At the ML-r2SCAN+U level, Mg<sub>4</sub>SrCl<sub>6</sub>F in No. 216 shows a reflectivity (550 nm) of 11.4 %.

According to ML-r2SCAN+rVV10, Pb<sub>2</sub>MgO<sub>2</sub>Br<sub>2</sub> in No. 12 (at 300 K) has a median velocity of the phonons responsible for heat conduction of 1.65 km/s.

At the ML-r2SCAN level, Li<sub>8</sub>Ce<sub>7</sub>Ge<sub>10</sub> in No. 65 shows an ε<sub>2</sub> at 1 eV excluding the intraband (Drude) term of 18.5.

At the ML-r2SCAN level, Ba<sub>3</sub>Ni<sub>2</sub>Ge<sub>2</sub> in No. 12 shows a smallest principal value of unscreened ħω_p of 1.27 eV.

At the ML-r2SCAN level, Cu<sub>3</sub>TaTeSe<sub>2</sub>S in No. 8 shows a zone-center wavenumber ν<sub>LO</sub> of the highest longitudinal mode of 404 cm^-1.

According to ML-r2SCAN+rVV10 shifted to the HSE06 gap, KAgGe<sub>4</sub>Se<sub>6</sub>S in No. 189 has an index of refraction n for 589 nm light of 2.94.

At the ML-r2SCAN level, Sb<sub>3</sub>O<sub>7</sub>F in No. 65 shows a T<sub>Debye</sub> of 618 K.

At the ML-r2SCAN level, Ta<sub>3</sub>Sc in No. 123 shows a universal anisotropic index of 0.205.